Estimated by a model fitted to DFT

{"formula": "4H-carborundum", "case": "Mg–B complex (Mg_{Si}–B_{Si})", "xc": "ML-estimated HSE", "remark": "shallow levels aren't counted", "charge-state transition level (-/2-) referenced to the VBM [eV]": 1.2}